- amorphous S-Se-Ga-Sb (14 at.% Se, 11 at.% Ga and 5 at.% Sb, balance S): ML-r2SCAN+D3 (remark: a learned potential made the glass) formation energy -0.11 eV/atom
- TiAl3(101) contact to LaSF(001): ML-r2SCAN+rVV10 with HSE06 band edges (remark: this method failed a lab check) electron barrier -0.19 eV
- FeCo2Ga3 (P-3m1): ML-r2SCAN meta-GGA phonon-limited resistivity at 300 K 12.6 μΩ cm
- orthorhombic NaCuTiS3 (#62), F at the S position: ML-HSE06 hybrid DFT (remark: further charges may be stable) transition level above valence band (+1/0) 0.73 eV
- Pt(111)/BaF2(111): ML-r2SCAN+rVV10 (remark: this method failed a lab check) work of separation 0.57 J/m²
- interface of La0.5Bi0.5Sc0.5In0.5O3 with KNbO3 on a (001) La0.5Y0.5Ga0.5Sc0.5O3 substrate: an ML model of a dielectric-dependent hybrid+SOC (remark: this method failed a lab check) electron barrier from the first layer into the second -1.90 eV
- PdTe2/1L MoSe2 junction: ML-r2SCAN+rVV10 unrelaxed work of separation 0.29 J/m²
- monoclinic ScZrCoGe2 (#12), (101) surface plane: ML-r2SCAN meta-GGA work function 3.76 eV